# Neural-network predictions for possibly hypothetical materials (not simulated directly)

Task: estimate the ML-r2SCAN+rVV10 with HSE06 band edges result for Ti(0001) on La2SiO5(100) (X1 oxyorthosilicate type).
Answer: Schottky barrier Φn 1.52 eV

Q: What does ML-r2SCAN with HSE06's shift give for amorphous N68B32 oxide (remark: a learned potential made the glass; this method failed a lab check)?
A: The estimated optical band gap (Tauc) is 4.52 eV.

Q: What does ML-r2SCAN with hybrid band edges give for Sr0.8Sc0.2O0.8N0.2 on a Si substrate (remark: a learned potential made the glass; this method failed a lab check)?
A: The conduction-band offset ΔEc (Sr0.8Sc0.2O0.8N0.2 minus Si) is 0.58 eV.

Task: estimate the ML-r2SCAN meta-GGA result for hexagonal K3InW2O6F6 [P63].
Answer: electronic dielectric permittivity εel (r2SCAN meta-GGA) 2.69

Task: estimate the ML-HSE06 hybrid DFT result for triclinic Sr2MgCdAs2Se [P-1].
Answer: estimated bandgap energy 1.88 eV

Task: estimate the ML-r2SCAN meta-GGA result for orthorhombic Hf2Ta4Ga3F [Amm2].
Answer: shear modulus of elasticity 86 GPa

Q: What does ML-r2SCAN+rVV10 give for Sn0.68Ge0.32Ox glass (remark: a learned potential made the glass)?
A: The formation energy per atom is -1.69 eV/atom.

Task: estimate the ML-r2SCAN meta-GGA result for the (001) face of tetragonal Bi2GeO4 [P4/ncc] (from the bulk band edges).
Answer: ionization potential (IP) 4.44 eV